Estimated by a model fitted to DFT

4H-SiC, complex of chlorine substituting for silicon and a fluorine interstitial by surrogate HSE06 => complex binding energy for total charge -2 0.76 eV